{"compound": "hexagonal CsNpO₂(CO₃)", "space_group": "No. 194", "system": "neutral V_O center, O-rich limit", "method": "ML-r2SCAN", "energy of formation [eV]": 4.3}
{"compound": "Mg2ZnN2", "space_group": "Ibca", "system": "neutral N vacancy, N-rich", "method": "ML-r2SCAN", "energy of formation [eV]": 2.4}
{"compound": "trigonal Ta₇Si", "space_group": "No. 147", "system": "neutral V_Ta center, Ta-rich limit", "method": "ML-r2SCAN", "energy of formation [eV]": 2.7}
{"compound": "PtP4F12", "space_group": "I-43m", "system": "neutral Pt vacancy, Pt-rich", "method": "ML-r2SCAN", "energy of formation [eV]": 3.8}
{"compound": "tetragonal Gd₃Cu₂ZnSb₄", "space_group": "No. 122", "system": "neutral V_Zn center, Zn-rich limit", "method": "ML-r2SCAN", "energy of formation [eV]": 0.2}
{"compound": "orthorhombic LaGaWO₆", "space_group": "No. 59", "system": "neutral V_La center, La-rich limit", "method": "ML-r²SCAN+rVV10", "energy of formation [eV]": 14.0}
{"compound": "orthorhombic Y₂TiS₅", "space_group": "No. 55", "system": "neutral V_Ti center, Ti-rich limit", "method": "ML-r²SCAN+rVV10", "energy of formation [eV]": 6.6}
{"compound": "hexagonal La₂Mg₁₂Zn₇", "space_group": "No. 174", "system": "neutral V_La center, La-rich limit", "method": "ML-r2SCAN", "energy of formation [eV]": 3.2}
{"compound": "trigonal Sr₂Cr₂Te₅", "space_group": "No. 164", "system": "neutral V_Te center, Te-rich limit", "method": "ML-r²SCAN+rVV10", "energy of formation [eV]": 1.9}
{"compound": "Sc5AlSe4", "space_group": "I4/m", "system": "neutral Se vacancy, Se-rich", "method": "ML-r2SCAN", "energy of formation [eV]": 4.4}
{"compound": "BaMoO4", "space_group": "Ia-3d", "system": "neutral O vacancy, O-rich", "method": "ML-r²SCAN+U", "energy of formation [eV]": 5.0}
{"compound": "BaZn2Si2O7", "space_group": "Cmcm", "system": "neutral O vacancy, O-rich", "method": "ML-r2SCAN", "energy of formation [eV]": 5.0}
{"compound": "tetragonal CdZnSiS₄", "space_group": "No. 82", "system": "neutral V_S center, S-rich limit", "method": "ML-r2SCAN", "energy of formation [eV]": 2.9}
{"compound": "trigonal SrTiTeO₆", "space_group": "No. 149", "system": "neutral V_O center, O-rich limit", "method": "ML-r2SCAN", "energy of formation [eV]": 2.8}
{"compound": "orthorhombic Ba₅Si₂N₆", "space_group": "No. 19", "system": "neutral V_N center, N-rich limit", "method": "ML-r2SCAN", "energy of formation [eV]": 2.7}
{"compound": "orthorhombic BaCrVOS₂", "space_group": "No. 74", "system": "neutral v_O center, O-rich limit", "method": "ML-r2SCAN", "energy of formation [eV]": 5.4}
{"compound": "monoclinic La₂CdSeO₆", "space_group": "No. 14", "system": "neutral V_O center, O-rich limit", "method": "ML-r2SCAN", "energy of formation [eV]": 3.2}
{"compound": "orthorhombic Y₄AlN₅", "space_group": "No. 20", "system": "neutral V_N center, N-rich limit", "method": "ML-r2SCAN", "energy of formation [eV]": 2.8}
{"compound": "monoclinic Tl₄BaCu₃O₆", "space_group": "No. 12", "system": "neutral V_O center, O-rich limit", "method": "ML-r²SCAN+U", "energy of formation [eV]": 2.0}
{"compound": "MnHg3Se4", "space_group": "P-43m", "system": "neutral Se vacancy, Se-rich", "method": "ML-HSE06", "energy of formation [eV]": 1.7}
{"compound": "tetragonal UCdPN", "space_group": "No. 129", "system": "neutral V_N center, N-rich limit", "method": "ML-r2SCAN", "energy of formation [eV]": 3.2}
{"compound": "tetragonal BaAg₂Sn₂", "space_group": "No. 139", "system": "neutral V_Ba center, Ba-rich limit", "method": "ML-r2SCAN", "energy of formation [eV]": 3.9}
{"compound": "orthorhombic In₅As₃Se₃", "space_group": "No. 25", "system": "neutral V_Se center, Se-rich limit", "method": "ML-r2SCAN", "energy of formation [eV]": 1.6}
{"compound": "triclinic Ti₄SiO₁₀", "space_group": "No. 2", "system": "neutral V_O center, O-rich limit", "method": "ML-r2SCAN", "energy of formation [eV]": 4.6}
{"compound": "cubic HfPt₃", "space_group": "No. 221", "system": "neutral V_Hf center, Hf-rich limit", "method": "ML-r2SCAN", "energy of formation [eV]": 4.3}
{"compound": "monoclinic BaGa₄O₇", "space_group": "No. 15", "system": "neutral V_O center, O-rich limit", "method": "ML-r2SCAN", "energy of formation [eV]": 4.0}
{"compound": "monoclinic Ca₂As₃F₁₃", "space_group": "No. 12", "system": "neutral V_F center, F-rich limit", "method": "ML-r²SCAN+rVV10", "energy of formation [eV]": 4.5}
{"compound": "ZrTi2N4", "space_group": "Pnma", "system": "neutral N vacancy, N-rich", "method": "ML-r2SCAN", "energy of formation [eV]": 1.0}
{"compound": "W2B", "space_group": "I4/mcm", "system": "neutral W vacancy, W-rich", "method": "ML-r2SCAN", "energy of formation [eV]": 2.5}
{"compound": "CuMgInTe3", "space_group": "C2221", "system": "neutral Te vacancy, Te-rich", "method": "ML-r²SCAN+rVV10", "energy of formation [eV]": 2.5}
{"compound": "tetragonal Ba₂IrO₄", "space_group": "No. 142", "system": "neutral V_Ba center, Ba-rich limit", "method": "ML-r2SCAN", "energy of formation [eV]": 5.9}
{"compound": "monoclinic VMo₃₅P₁₉", "space_group": "No. 8", "system": "neutral v_P center, P-rich limit", "method": "ML-r2SCAN", "energy of formation [eV]": 2.4}